* PAlC2 [R3m], Ge on P's site, in the growth that favours it most: ML-r2SCAN with HSE06 band edges (remark: further charges may be stable) formation energy with Fermi level at valence band top (charge +2) 2.26 eV
* Ca3O12SrW2Zn2 [R3m], V_W center, in the growth limit that most favours this defect: ML-r2SCAN with HSE06 band edges (remark: further charges may be stable) formation energy with Fermi level at valence band top (charge +2) 3.53 eV
* As2BeC [I-42d], Ti_As center, in the growth limit that most favours this defect: ML-r2SCAN with HSE06 band edges (remark: further charges may be stable) formation energy with Fermi level at valence band top (charge +2) 3.40 eV
* Ba3CaO4 [Cmmm], V on Ca's site, in the growth that favours it most: ML-r2SCAN with HSE06 band edges (remark: further charges may be stable) formation energy with Fermi level at valence band top (charge +2) -3.88 eV
* Ca2F6Pb [P-1], V_Ca center, in the growth limit that most favours this defect: ML-r2SCAN with HSE06 band edges (remark: further charges may be stable) formation energy with Fermi level at valence band top (charge +2) 2.85 eV
* As4Cu3Y3 [I-43d], V_As center, in the growth limit that most favours this defect: ML-r2SCAN with HSE06 band edges (remark: further charges may be stable) formation energy with Fermi level at valence band top (charge +2) 2.17 eV
* CdHgS2 [P-4m2], Hg_Cd center, in the growth limit that most favours this defect: ML-r2SCAN with HSE06 band edges (remark: further charges may be stable) formation energy with Fermi level at valence band top (charge +2) 0.34 eV
* GaInSb2 [P-4m2], Sb vacancy, in the growth that favours it most: ML-r2SCAN+rVV10 with HSE06 band edges (remark: further charges may be stable) formation energy with Fermi level at valence band top (charge +2) 2.62 eV
* BaGe2O4 [P2_1/c], V_O center, in the growth limit that most favours this defect: ML-r2SCAN with HSE06 band edges (remark: further charges may be stable) formation energy with Fermi level at valence band top (charge +2) -1.94 eV
* SrHf(BO3)2 [P1], Hf on Sr's site, in the growth that favours it most: ML-r2SCAN with HSE06 band edges (remark: further charges may be stable) formation energy with Fermi level at valence band top (charge +2) -6.08 eV
* Cd4MgS5 [R3m], Mg_Cd center, in the growth limit that most favours this defect: ML-r2SCAN+rVV10 with HSE06 band edges (remark: further charges may be stable) formation energy with Fermi level at valence band top (charge +2) 0.90 eV
* Cd2Ir2S6 [C2/m], V_Ir center, in the growth limit that most favours this defect: ML-r2SCAN+rVV10 with HSE06 band edges (remark: further charges may be stable) formation energy with Fermi level at valence band top (charge +2) 1.65 eV
* BePtSe3 [Pm], V_Se center, in the growth limit that most favours this defect: ML-r2SCAN with HSE06 band edges (remark: further charges may be stable) formation energy with Fermi level at valence band top (charge +2) 1.94 eV
* Hf3O8Sr2 [C2/m], Sr_Hf center, in the growth limit that most favours this defect: ML-r2SCAN with HSE06 band edges (remark: further charges may be stable) formation energy with Fermi level at valence band top (charge +2) 3.70 eV
* ZnMoO4 [P2/c], interstitial O, in the growth that favours it most: ML-r2SCAN with HSE06 band edges (remark: further charges may be stable) formation energy with Fermi level at valence band top (charge +2) 0.98 eV
* AlO6Sm3 [Cmc2_1], V_Sm center, in the growth limit that most favours this defect: ML-r2SCAN with HSE06 band edges (remark: further charges may be stable) formation energy with Fermi level at valence band top (charge +2) 3.82 eV